Surrogate-model predictions for materials that may not exist:

At the ML-r²SCAN+U level, NaNdCoWO₆ (P2₁) (300 K) shows a phonon thermal conductivity (κph) of 3.44 W/m·K.

At the ML-r²SCAN+rVV10 level, CuAu2NbSe4 (P-42m) (at 300 K) shows a phonon thermal conductivity (κph) of 1.91 W/m·K.

According to ML-DFT (r2SCAN), CuPb₂F₆ (P-31m) (300 K) has a phonon thermal conductivity (κph) of 1.15 W/m·K.

At the ML-DFT (r2SCAN) level, KEuAlO3 (C2/m) (at 300 K) shows a phonon thermal conductivity (κph) of 2.45 W/m·K.

At the ML-r²SCAN+U level, Co3In4(PO4)6 (P-1) (at 300 K) shows a phonon thermal conductivity (κph) of 3.11 W/m·K.

At the ML-DFT (r2SCAN) level, Na₄GeSe₄ (P-42₁c) (300 K) shows a phonon thermal conductivity (κph) of 0.84 W/m·K.

At the ML-r²SCAN+rVV10 level, BaCa₂Bi₂ (P-3m1) (300 K) shows a phonon thermal conductivity (κph) of 3.12 W/m·K.

At the ML-DFT (r2SCAN) level, K2Sb2(SO4)F6 (P21/c) (at 300 K) shows a phonon thermal conductivity (κph) of 0.59 W/m·K.

At the ML-r²SCAN+rVV10 level, Na₂CdTeS (P3m1) (300 K) shows a phonon thermal conductivity (κph) of 1.16 W/m·K.

According to ML-DFT (r2SCAN), BaLa₂TeO₇ (Pnma) (300 K) has a phonon thermal conductivity (κph) of 2.16 W/m·K.

According to ML-DFT (r2SCAN), SrCd2P2 (P-3m1) (at 300 K) has a phonon thermal conductivity (κph) of 4.6 W/m·K.

According to ML-DFT (r2SCAN), Rb2LiAlCl6 (Fm-3m) (at 300 K) has a phonon thermal conductivity (κph) of 1.16 W/m·K.

At the ML-DFT (r2SCAN) level, Mg₂ZnCdS₄ (P4₁2₁2) (300 K) shows a phonon thermal conductivity (κph) of 7.0 W/m·K.

According to ML-DFT (r2SCAN), CaLa₂O₄ (Pnma) (300 K) has a phonon thermal conductivity (κph) of 1.79 W/m·K.

At the ML-DFT (r2SCAN) level, Sc₆UO₁₂ (R-3) (300 K) shows a phonon thermal conductivity (κph) of 5.5 W/m·K.

At the ML-DFT (r2SCAN) level, Li₂MoO₃(SeO₃) (Pnma) (300 K) shows a phonon thermal conductivity (κph) of 1.78 W/m·K.

According to ML-DFT (r2SCAN), Ca5Al3B4O10F11 (P21) (at 300 K) has a phonon thermal conductivity (κph) of 1.94 W/m·K.

According to ML-r²SCAN+U, Mg₃VO₄ (P2/c) (300 K) has a phonon thermal conductivity (κph) of 25.3 W/m·K.

At the ML-r²SCAN+U+rVV10 level, CrOBr (Pmmn) (at 300 K) shows a phonon thermal conductivity (κph) of 18.7 W/m·K.

At the ML-r²SCAN+rVV10 level, Fr₂PtI₂Br₄ (I4/mmm) (300 K) shows a phonon thermal conductivity (κph) of 0.49 W/m·K.

According to ML-DFT (r2SCAN), AlRhZrO5 (Cc) (at 300 K) has a phonon thermal conductivity (κph) of 9.7 W/m·K.

At the ML-DFT (r2SCAN) level, InAl₂TmS₆ (C2/c) (300 K) shows a phonon thermal conductivity (κph) of 2.05 W/m·K.

At the ML-DFT (r2SCAN) level, NaGeVO₅ (P2₁/c) (300 K) shows a phonon thermal conductivity (κph) of 2.47 W/m·K.

According to ML-DFT (r2SCAN), CaZn₂N₂ (P-3m1) (300 K) has a phonon thermal conductivity (κph) of 9.6 W/m·K.

At the ML-r²SCAN+rVV10 level, CsYbCoS3 (Cmcm) (at 300 K) shows a phonon thermal conductivity (κph) of 2.51 W/m·K.

According to ML-DFT (r2SCAN), Co₂MnO₄ (P4/ncc) (300 K) has a phonon thermal conductivity (κph) of 22.9 W/m·K.

At the ML-DFT (r2SCAN) level, SrRaLaSbO₆ (Pc) (300 K) shows a phonon thermal conductivity (κph) of 1.70 W/m·K.

At the ML-r²SCAN+rVV10 level, RbNbOH4 (C2) (at 300 K) shows a phonon thermal conductivity (κph) of 2.45 W/m·K.

According to ML-DFT (r2SCAN), pyrochlore Sm₂Ge₂O₇ (300 K) has a phonon thermal conductivity (κph) of 6.2 W/m·K.

According to ML-DFT (r2SCAN), Ca₂OSe (Cmc2₁) (300 K) has a phonon thermal conductivity (κph) of 4.4 W/m·K.

At the ML-DFT (r2SCAN) level, LaAgOPo (P4/nmm) (300 K) shows a phonon thermal conductivity (κph) of 1.41 W/m·K.

According to ML-DFT (r2SCAN), IrSbTe (P2₁/m) (300 K) has a phonon thermal conductivity (κph) of 16.8 W/m·K.